Task: estimate the ML-r2SCAN result for the (114) face of Mg$_{4}$MnTe$_{5}$ (space group I$\bar{4}$).
Answer: ionization energy 5.81 eV

Task: estimate the ML-r²SCAN+U+rVV10 result for the (10$\bar{1}$) face of Ca$_{2}$MnTa$_{2}$O$_{8}$ (space group C2/c).
Answer: ionization energy 5.02 eV

Task: estimate the ML-r2SCAN result for the (11$\bar{2}$3) face of Li$_{3}$Ag$_{3}$ZnF$_{8}$ (space group R$\bar{3}$m).
Answer: ionization energy 6.10 eV

Q: What does ML-r²SCAN+D4 give for the (010) face of Cu$_{2}$SiSe$_{2}$S (space group Cmc2$_{1}$)?
A: The ionization energy is 5.12 eV.

Task: estimate the ML-r²SCAN+rVV10 result for the (110) surface of BrF5 (space group Cmc21).
Answer: ionization energy 9.55 eV

Task: estimate the ML-r²SCAN+rVV10 result for the (010) face of Sr$_{3}$GeS$_{4}$ (space group Pmmm).
Answer: ionization energy 4.23 eV

Q: What does ML-r²SCAN+rVV10 give for the (001) surface of Ti7SnO16 (space group P21/c)?
A: The ionization energy is 7.58 eV.

Task: estimate the ML-r2SCAN result for the (100) face of double perovskite Ba$_{2}$LuSbO$_{6}$.
Answer: ionization energy 4.37 eV